Machine-learning estimates, not calculations

{"compound": "Im-3m Li(110) on I4/mmm TiGa3(001)", "method": "ML-predicted r²SCAN+rVV10", "work of separation (WoS) [J/m2]": 2}
{"compound": "Pm-3m LaZn(100) on P31c Si3N4(10-10)", "method": "ML-predicted r²SCAN+rVV10", "remark": "this method failed a lab check: work of separation", "work of separation (WoS) [J/m2]": 2.9}